A fitted model's guesses for possibly hypothetical materials (not first-principles results):

ML-r²SCAN with hybrid band edges gives amorphous PTaO5 on monolayer WSe2 (remark: a learned potential made the glass; this method failed a lab check) a CBO (PTaO₅ − WSe₂) of 0.18 eV. ML-r²SCAN+rVV10 predicts that Li₄PbHg₂SnS₈ (P4̄) has an estimated energy band gap of 1.35 eV.